# Values estimated by a neural network for known or invented materials

formula	space group	case	theory	remark	result
Hf2Tm4N5	R-3m	-	ML-HSE	4f levels left out	estimated E_gap 0.00 eV
Pd3Pb/O-terminated diamond(001) metal-semiconductor junction	-	-	ML-r2SCAN with HSE06 band edges	this method failed a lab check	Schottky barrier height for electrons 2.51 eV
Sr12Mg9Sc4Ti2	C2/m	-	ML-r²SCAN	-	bulk modulus 22.6 GPa
bilayer of NiY2Te4	-	-	ML-r2SCAN+rVV10	this method failed a lab check	interlayer separation energy 0.321 J/m^2
LaMnC	R-3m	Mn vacancy (Vac_Mn) diffusion, path: the easiest	ML-r2SCAN on a learned potential's paths	-	barrier height for migration 1.90 eV
BaGa2Si2O8	C2/c	substitutional K impurity at the Ba site (KBa)	ML-HSE	further charges may be stable	ε(0/-) − E_v 0.67 eV
a-Te0.51Ti0.49O2	-	-	ML-HSE	a learned potential made the glass	estimated E_g including tail states 3.45 eV
1L-MoSSe (S side down)/ZrSiSe interface	-	-	ML-r2SCAN+rVV10 with HSE06 band edges	this method failed a lab check	Schottky barrier height for electrons 0.64 eV
FeGa2O4 spinel	-	-	ML-r²SCAN	without LO-TO splitting	highest phonon wavenumber at q = 0 (without LO–TO splitting) 684 cm⁻¹
ScSe2	C2/m	F on Se's site	ML-DD-RSH-CAM	further charges may be stable	ε(+/0) − E_v 0.89 eV
1L-HfS2/Cr(100) interface	-	-	ML-r2SCAN+rVV10 with HSE06 band edges	this method failed a lab check	Schottky barrier height for electrons 0.59 eV
ScSn5O8	R-3m	-	ML-r²SCAN	-	elastic shear modulus 22.2 GPa